Estimates, from a fitted model

# ML-estimated band gap energy [electron volts]; ML-estimated formation enthalpy per atom [eV per atom]
copper gallium chromium oxide CuGa0.68Cr0.32O2: 2.75 -1.64
SiS0.6Te1.4: 1.82 -0.34
Pr2S0.1Te0.9O2 (I4/mmm): 2.54 -3.21
Li2TeW0.96Ta0.04O6: 3.99 -1.99
Tl3Nb2AsS11: 1.74 -0.55
potassium zinc indium telluride KZn4In5Te12: 1.50 -0.52
vanadium zinc lead oxide V2Zn0.2Pb0.8O6: 2.24 -2.14
CrCuP2Te6: 0.35 -0.15
Ca6Nd6Mg3Se11S7: 2.38 -2.15
sodium zinc mercury sulfide Na2Zn1.4Hg0.6S3: 2.77 -1.00
copper indium aluminum sulfide CuIn0.9Al0.1S2: 1.59 -0.65
lutetium thulium vanadium oxide Lu0.41Tm0.59VO4: 3.64 -3.15
molybdenum chromium oxide Mo0.97Cr0.03O2: 1.06 -2.06
Al0.07Ga0.93N: 3.47 -0.78
RbCdSbSe3: 1.75 -0.71
PbHf3I13Br: 2.22 -0.97
LiInRh3FeO8 (F-43m): 1.37 -1.43
Sb2S1.9Se1.1: 1.35 -0.28
Cd0.5In2.25Ag0.25Te3.88S0.12: 0.77 -0.41
BaBiClS2: 1.67 -1.51
gadolinium telluride Gd3Te5: 0.63 -1.54
terbium yttrium oxide Tb1.96Y0.04O3: 4.60 -3.86
Li2GeTeSe6: 1.69 -0.52
SrMnC3N3: 2.78 -0.31